Estimated by a model fitted to DFT

o-HfO2 [Pca2_1, no. 29], interstitial vanadium atom paired with a Ta atom occupying a Hf lattice site | ML-estimated HSE | pairing energy (neutral pair from neutral constituents, > 0 is attractive): 0.73 eV